{"formula": "Si17.7Al13.6Mg6.4O62.3 glass", "xc": "ML-r2SCAN+rVV10", "remark": "a learned potential made the glass", "ΔE_form [eV/atom]": -3.05}
{"formula": "Si–Te–Ta–O–N glass (25.3 at.% Si, 8.9 at.% Te, 3 at.% Ta, 37.1 at.% O and 25.8 at.% N)", "xc": "ML-r2SCAN+rVV10", "remark": "a learned potential made the glass", "ΔE_form [eV/atom]": -1.83}
{"formula": "Mg30.9Al15.2O53.8 glass", "xc": "ML-r2SCAN+rVV10", "remark": "a learned potential made the glass", "ΔE_form [eV/atom]": -3.01}
{"formula": "Hf26.4Ge4.7In2.7O66.2 glass", "xc": "ML-r2SCAN+rVV10", "remark": "a learned potential made the glass", "ΔE_form [eV/atom]": -3.31}
{"formula": "Al–Hf–O–N glass (25 at.% Al, 14.7 at.% Hf, 47.7 at.% O and 12.7 at.% N)", "xc": "ML-r2SCAN+rVV10", "remark": "a learned potential made the glass", "ΔE_form [eV/atom]": -2.97}
{"formula": "amorphous As36Ge37S27", "xc": "ML-r2SCAN+rVV10", "remark": "a learned potential made the glass", "ΔE_form [eV/atom]": -0.03}
{"formula": "GeTeSe glass (atomic ratio Ge:Te:Se = 8:54:38)", "xc": "ML-r2SCAN+rVV10", "remark": "a learned potential made the glass", "ΔE_form [eV/atom]": 0.04}
{"formula": "amorphous Al57Si43 oxynitride with 90% N", "xc": "ML-r2SCAN+rVV10", "remark": "a learned potential made the glass", "ΔE_form [eV/atom]": -1.42}
{"formula": "NbInTe glass (atomic ratio Nb:In:Te = 20:11:69)", "xc": "ML-r2SCAN+rVV10", "remark": "a learned potential made the glass", "ΔE_form [eV/atom]": -0.23}
{"formula": "amorphous Hf59Al32Ti9 oxide", "xc": "ML-r2SCAN+rVV10", "remark": "a learned potential made the glass", "ΔE_form [eV/atom]": -3.55}
{"formula": "Al18.6Si8.4Ta8.1O64.9 glass", "xc": "ML-r2SCAN+rVV10", "remark": "a learned potential made the glass", "ΔE_form [eV/atom]": -3.07}
{"formula": "CuGeSiSb glass (atomic ratio Cu:Ge:Si:Sb = 51:4:38:7)", "xc": "ML-r2SCAN+rVV10", "remark": "a learned potential made the glass", "ΔE_form [eV/atom]": 0.19}